- Hf2N3Nb (space group Cmcm): ML-r²SCAN interband ε2 (1 eV) 27.2
- B2GaO6P (10-14) (space group R-3): ML-r2SCAN+U estimated gap at face 3.94 eV
- Y2Au2GeSi (space group P-6m2): ML-r²SCAN sunlight absorbed by an opaque piece 46.6 %
- rock salt BaPo: ML-HSE06+D3 net magnetic moment 0.000 μB/atom
- Cu2PtSc (space group P4/mmm): ML-r²SCAN interband ε2 (1.25 eV) 15.4
- CaPbSe3Sr (space group I4mm): ML-r2SCAN+rVV10 elastic constant (C11) 102 GPa
- CuLa2Mg (space group P4/mmm): ML-r²SCAN permittivity at 633 nm (ε1) -5.9
- ZrAu2Ga (space group Cmcm): ML-r²SCAN cohesive energy 4.37 eV/atom